Machine-learning estimates for possibly hypothetical materials.

Calculations on In0.1875Al0.8125As/GaSb on GaAs(001) with ML-HSE06 + spin-orbit coupling (remark: this method failed a lab check) yield an E$_{v}$(In$_{0.1875}$Al$_{0.8125}$As) - E$_{v}$(GaSb) of -1.53 eV.
With ML-HSE06 + spin-orbit coupling, we obtain for the In$_{0.5}$Al$_{0.5}$As/GaAs heterojunction (substrate: GaAs(110)) (remark: this method failed a lab check) an E$_{v}$(In$_{0.5}$Al$_{0.5}$As) - E$_{v}$(GaAs) of -0.05 eV.
With ML-HSE06 + spin-orbit coupling, we obtain for In0.125Ga0.875As/GaAs0.375P0.625 on GaAs(110) (remark: this method failed a lab check) an E$_{v}$(In$_{0.125}$Ga$_{0.875}$As) - E$_{v}$(GaAs$_{0.375}$P$_{0.625}$) of 0.27 eV.
With ML-HSE06 + spin-orbit coupling, we obtain for the AlAs$_{0.875}$Sb$_{0.125}$/In$_{0.25}$Ga$_{0.75}$P heterojunction (substrate: GaAs$_{0.875}$Sb$_{0.125}$(001)) (remark: this method failed a lab check) an E$_{v}$(AlAs$_{0.875}$Sb$_{0.125}$) - E$_{v}$(In$_{0.25}$Ga$_{0.75}$P) of 0.00 eV.
Calculations on the GaAs/In$_{0.8125}$Al$_{0.1875}$As$_{0.25}$P$_{0.75}$ heterojunction (substrate: InP(001)) with ML-HSE06 + spin-orbit coupling (remark: this method failed a lab check) yield an E$_{v}$(GaAs) - E$_{v}$(In$_{0.8125}$Al$_{0.1875}$As$_{0.25}$P$_{0.75}$) of 0.56 eV.
With ML-HSE06 + spin-orbit coupling, we obtain for the In$_{0.5}$Al$_{0.25}$Ga$_{0.25}$P/Cd$_{0.25}$Mg$_{0.75}$S heterojunction (substrate: AlP(001)) (remark: this method failed a lab check) an E$_{v}$(In$_{0.5}$Al$_{0.25}$Ga$_{0.25}$P) - E$_{v}$(Cd$_{0.25}$Mg$_{0.75}$S) of 1.62 eV.
With ML-HSE06 + spin-orbit coupling, we obtain for the GaAs/GaAs$_{0.4375}$Sb$_{0.5625}$ heterojunction (substrate: InP(001)) (remark: this method failed a lab check) an E$_{v}$(GaAs) - E$_{v}$(GaAs$_{0.4375}$Sb$_{0.5625}$) of -0.27 eV.
Calculations on the AlAs$_{0.4375}$Sb$_{0.5625}$/GaSb heterojunction (substrate: InP(110)) with ML-HSE06 + spin-orbit coupling (remark: this method failed a lab check) yield an E$_{v}$(AlAs$_{0.4375}$Sb$_{0.5625}$) - E$_{v}$(GaSb) of -0.88 eV.
Calculations on the Al$_{0.625}$Ga$_{0.375}$As$_{0.4375}$P$_{0.5625}$/Hg$_{0.4375}$Zn$_{0.4375}$Cd$_{0.125}$S heterojunction (substrate: GaAs$_{0.875}$Sb$_{0.125}$(001)) with ML-HSE06 + spin-orbit coupling (remark: this method failed a lab check) yield an E$_{v}$(Al$_{0.625}$Ga$_{0.375}$As$_{0.4375}$P$_{0.5625}$) - E$_{v}$(Hg$_{0.4375}$Zn$_{0.4375}$Cd$_{0.125}$S) of 0.64 eV.
Calculations on CdSe0.8125Te0.1875/Al0.125Ga0.875Sb on CdSe(001) with ML-HSE06 + spin-orbit coupling (remark: this method failed a lab check) yield an E$_{v}$(CdSe$_{0.8125}$Te$_{0.1875}$) - E$_{v}$(Al$_{0.125}$Ga$_{0.875}$Sb) of -1.14 eV.
Calculations on CdSe/In0.25Al0.75As0.375Sb0.625 on InSb(110) with ML-HSE06 + spin-orbit coupling (remark: this method failed a lab check) yield an E$_{v}$(CdSe) - E$_{v}$(In$_{0.25}$Al$_{0.75}$As$_{0.375}$Sb$_{0.625}$) of -0.95 eV.
Calculations on In0.5Ga0.5P/ZnSe on GaAs(001) with ML-HSE06 + spin-orbit coupling (remark: this method failed a lab check) yield an E$_{v}$(In$_{0.5}$Ga$_{0.5}$P) - E$_{v}$(ZnSe) of 0.41 eV.